Machine-learning estimates, not calculations

{"formula": "Co(0001)/LiTaO3(10−10)", "xc": "estimated r²SCAN+rVV10", "remark": "this method failed a lab check: a work of adhesion's change between two substrates", "work of separation [J/m2]": 1.38}